A fitted model's guesses (not first-principles results):

Q: What does ML-r2SCAN with HSE06 band edges give for the β-Ga2O3(010)/ZrNi2Ga interface (remark: this method failed a lab check)?
A: The Schottky barrier to the conduction band is 0.22 eV.

Q: What does ML-DFT-r2SCAN give for Ni with C in solid solution (400 K)?
A: The ΔG_seg at grain boundaries is -0.82 eV.

Task: estimate the ML-DFT-r2SCAN result for the Mo3Al16Zr18Mg3N8(0 0 1) surface [#225].
Answer: E_surf 1.60 J/m^2

Q: What does an ML model of a dielectric-dependent hybrid + spin-orbit coupling give for the interface of PbTiO3 with LaAl0.25Sc0.75O3 on a (001) KNbO3 substrate (remark: this method failed a lab check)?
A: The valence band offset Ev(PbTiO3) − Ev(LaAl0.25Sc0.75O3) is 1.07 eV.